Neural-network predictions for possibly hypothetical materials (not first-principles results):

With ML-r²SCAN+rVV10 with HSE06 band edges, we obtain for P63/mmc Zr2N2S(0001) on P63/mmc InGaO3(10-12) a valence band lineup (Zr₂N₂S measured from InGaO₃) of 2.46 eV. Calculations on InGaAs (In fraction 0.125)/Al₀.₇₅Ga₀.₂₅As₀.₈₇₅Sb₀.₁₂₅ grown on AlP₀.₁₈₇₅Sb₀.₈₁₂₅(001) with ML-HSE06 + SOC (remark: this method failed a lab check) yield a valence band lineup (In₀.₁₂₅Ga₀.₈₇₅As measured from Al₀.₇₅Ga₀.₂₅As₀.₈₇₅Sb₀.₁₂₅) of 0.27 eV. With ML-r²SCAN+rVV10, we obtain for amorphous Hf₀.₈₂La₀.₁₂Al₀.₀₆O₁.₉₁ (remark: a learned potential made the glass) a volumetric mass density of 8.77 g/cm^3. With an ML model of a learned potential, we obtain for amorphous Sb10Ge10Te57Se23 a volumetric mass density of 5.32 g/cm^3. Calculations on SnRb₂Cl₄F₂ (No. 12) with ML-r²SCAN+rVV10 yield a hole mass of 2.24 m_e. With ML-r²SCAN+U, we obtain for Ni₂YLaO₇ (No. 74) a hole mass of 1.37 m_e. Calculations on Zn dissolved in Co (hcp) at 550 K with ML-r²SCAN yield a free energy of grain boundary segregation of -0.13 eV. With ML-r²SCAN+rVV10, we obtain for amorphous Sn₀.₁₁B₀.₇₄N₀.₁₅ (ρ = 2.611 g/cm³) (remark: a learned potential made the glass) a Young's modulus of 273 GPa. Calculations on TiPdBa₂O₅(001) surface (No. 12) (from the bulk band edges) with ML-HSE06 yield a VBM depth below vacuum of 4.58 eV. With ML-r²SCAN+rVV10, we obtain for La₄Rh₂Sr₃ (No. 12) an estimated energy gap of 0.00 eV. Calculations on MgAg₂SiSeS₃ (No. 8) with ML-r²SCAN yield a bulk modulus B of 61 GPa. Calculations on YKP₂O₇ (No. 11) with ML-r²SCAN yield an ε_∞ (r2SCAN) of 2.50. With ML-r²SCAN+rVV10, we obtain for a Bi₂Te₃(0001) [R3̄m]/TaAs₂(201̄) [C2/m] stack (remark: this method failed a lab check) a work of separation (WoS) of 0.48 J/m2. With ML-r²SCAN+rVV10, we obtain for a Cu₂SnTe₃(010) [Imm2]/NiSi(111) [Pnma] stack (remark: this method failed a lab check) a work of separation (WoS) of 1.49 J/m2. Calculations on InAlAs (In fraction 0.75)/In₀.₃₁₂₅Ga₀.₆₈₇₅As₀.₈₁₂₅P₀.₁₈₇₅ grown on InAs(110) with ML-HSE06 + SOC (remark: this method failed a lab check) yield a valence band lineup (In₀.₇₅Al₀.₂₅As measured from In₀.₃₁₂₅Ga₀.₆₈₇₅As₀.₈₁₂₅P₀.₁₈₇₅) of -0.24 eV. Calculations on MnBaO₃ (No. 166) with ML-r²SCAN yield a r2SCAN-BTE orientationally averaged lattice thermal conductivity at 300 K in the isotopically pure limit of 6.3 W/(m·K). With ML-r²SCAN, we obtain for Al₂BO(011̄4) surface (No. 166) a WF of 3.84 eV. With ML-r²SCAN, we obtain for a neutral Sr vacancy in Co₄SrGe₁₂ (No. 204) (μ_Sr at the Sr-rich limit) a defect formation energy of 3.26 eV. With ML-r²SCAN, we obtain for amorphous Ni₀.₄₃W₀.₃₈Hf₀.₁₉ (remark: a learned potential made the glass) an energy of formation from the elements of 0.06 eV/atom. With ML-r²SCAN+rVV10, we obtain for Pb3CdI8 (R-3m) a CBM effective mass of 0.44 m_e. With ML-HSE06 + SOC, we obtain for MgS0.8125Se0.1875/Al0.875Ga0.125As0.8125Sb0.1875 on GaAs(001) (remark: this method failed a lab check) a valence band lineup (MgS₀.₈₁₂₅Se₀.₁₈₇₅ measured from Al₀.₈₇₅Ga₀.₁₂₅As₀.₈₁₂₅Sb₀.₁₈₇₅) of -2.32 eV. Calculations on amorphous Sb7As4S89 with ML-r²SCAN+D3 (remark: a learned potential made the glass) yield an estimated E_gap (excl. tail states) of 2.09 eV. Calculations on NaAsO(SiO4) (P21/c) with ML-r²SCAN+U (remark: without LO-TO splitting) yield a highest-frequency Γ mode without LO–TO splitting of 1070 cm⁻¹. Calculations on Re(0001) on BaO(110) (rock salt structure) with ML-r²SCAN+rVV10 with HSE06 band edges yield an n-type Schottky barrier height of 0.32 eV.